Approximate values from a learned model for real and hypothetical materials.

compound, symmetry, method, K_0 [GPa]
orthorhombic Ca2Sb4PdAu2, Immm, ML-r²SCAN+rVV10, 70